Output of a DFT surrogate for possibly hypothetical materials

Within ML-rev-vdW-DF2, the (102) surface of Nb2Te3 (P-4m2) is found to have a surface energy per unit area of 0.48 J/m².
Within ML-r2SCAN, YZn6Ga2 (P4/mmm) is found to have a formation enthalpy of -0.26 eV/atom.
Within ML-HSE06 + spin-orbit coupling, the Al₀.₁₈₇₅Ga₀.₈₁₂₅As–Zn₀.₈₇₅Cd₀.₁₂₅S₀.₆₂₅Te₀.₃₇₅ heterointerface grown on GaAs(001) (remark: this method failed a lab check) is found to have a barrier height for holes going from Al₀.₁₈₇₅Ga₀.₈₁₂₅As to Zn₀.₈₇₅Cd₀.₁₂₅S₀.₆₂₅Te₀.₃₇₅ of 0.35 eV.
Cd₃Co₂Mo₂F₁₈ (R3̄, rhombohedral) was studied in ML-r²SCAN+U, where its effective mass of holes equals 19.7 m_0.
MnInTeO6 (P-1) was studied in ML-r²SCAN+U, where its electron effective mass equals 2.52 m_0.
CaFeC (Imm2) was studied in ML-r²SCAN+rVV10, where its bulk modulus B equals 75 GPa.
Within ML-r²SCAN+rVV10, 70SiO₂·25GeO₂·5TiO₂ glass (remark: a learned potential made the glass) is found to have a mass per unit volume of 2.61 g/cc.
Cd₄ZnS₅ (Cmc2₁, orthorhombic) was studied in ML-r²SCAN+rVV10, where its direction-averaged coefficient of linear thermal expansion (CLTE) at room temperature equals 4.4 10⁻⁶/K.
Within ML-r²SCAN+rVV10, Im3̄m K (100) on top of Cmcm TlI (001) (remark: this method failed a lab check) is found to have a work per unit area to separate the interface into two free surfaces of 0.55 J/m².
Sr₂GeN₂ (P3̄m1, trigonal) was studied in ML-r2SCAN, where its bare plasma frequency ω_pl equals 0.87 eV.
Within ML-HSE06, Y on S's site in Y2S3 (Pnma) (remark: further charges may be stable) is found to have a (+/0) level relative to the valence band maximum of 1.40 eV.
Within ML-r²SCAN+rVV10 with HSE06 band edges, the P4₂/mnm RuIn₃ (001)/Pmc2₁ ScAlN₂ (010) [wurtzite (10-10)] heterojunction is found to have a barrier height for holes going from RuIn₃ to ScAlN₂ of 2.00 eV.
Within ML-r²SCAN+rVV10, S26H28PdF2N4O10 (P-1) is found to have an estimated E_g of 1.61 eV.
Within ML-r²SCAN+U, InSbO₄ (Pnc2, orthorhombic) is found to have a bulk modulus B of 180 GPa.
Within ML-r2SCAN, Al₃SiCN₃ (Pm, monoclinic) (T = 300 K) is found to have an isotope-pure lattice thermal conductivity (LTC) of 211 W m⁻¹ K⁻¹.
TiCuSiSb (P4/nmm, tetragonal) was studied in ML-r2SCAN, where its shear modulus equals 63 GPa.
AcNbO4 (I41/amd) was studied in ML-r2SCAN (remark: without LO-TO splitting), where its ω_max(Γ) equals 856 cm-1.
the SrZr₀.₂₅Sn₀.₇₅O₃–Ba₀.₅Ca₀.₅HfO₃ heterointerface grown on PbZrO₃(001) was studied in an ML model of a dielectric-dependent hybrid + spin-orbit coupling (remark: this method failed a lab check), where its barrier height for electrons going from SrZr₀.₂₅Sn₀.₇₅O₃ to Ba₀.₅Ca₀.₅HfO₃ equals 0.97 eV.
Within ML-r2SCAN, a stack with a mixed oxide of neodymium (75%) and magnesium (25%) between amorphous SiO₂ and amorphous HfO₂ (remark: a learned potential made the glass; this method failed a lab check; the HfO2 is largely crystalline) is found to have a threshold-voltage change (ΔV_TH) of -0.543 V.
Within ML-r²SCAN with HSE06 band edges, Li(Ca) in Ca₃Al₃NbSi₂O₁₄ (P321, trigonal) (at the defect's most favorable μ limit) (remark: further charges may be stable) is found to have an energy of defect formation with the Fermi level at the gap centre of 1.18 eV.
Within ML-r²SCAN+rVV10, the Hf₂ZrGeO₈(100) surface (I4̄2m, tetragonal) is found to have a surface energy per unit area of 1.83 J/m².
Within ML-r2SCAN, C₁₁H₁₆NO₅P (P2₁, monoclinic) is found to have a r2SCAN high-frequency relative permittivity of 2.53.
Cr(Zn) in MgZnSb₄ (F222, orthorhombic) was studied in ML-DD-RSH-CAM (remark: further charges may be stable), where its (+/0) level relative to the valence band maximum equals 0.01 eV.
ZnInAsSe (R3m, rhombohedral) was studied in ML-evGW0, where its estimated E_g equals 1.20 eV.